Formula & Space group & Functional & Unscreened plasma frequency [eV] \\
\hline
Au$_{3}$Be$_{4}$ intermetallic & R$\bar{3}$ & ML-DFT (r2SCAN) & 5.8 \\
TeVCrRu & P4mm & ML-DFT (r2SCAN) & 2.7 \\